Surrogate-model predictions

| Compound | Functional | Remark | Ideal work of separation [J m⁻²] |
|---|---|---|---|
| TaC (100)/KBr (100) interface | ML-predicted r2SCAN+rVV10 | this method failed a lab check: work of separation | 0.44 |
| Pd (111)/MnSb (10$\bar{1}$0) interface | ML-predicted r2SCAN+rVV10 | - | 2.85 |